# Estimates from a network trained on simulations (not calculations)

Na(110) on Li2CO3(001) (zabuyelite structure) by ML-r²SCAN+rVV10 (remark: this method failed a lab check) → work of interfacial separation per unit area 0.19 J m-2
ZrAs2O5 [Pbcn], (001) surface by ML-DFT-r2SCAN → ionisation energy 6.16 eV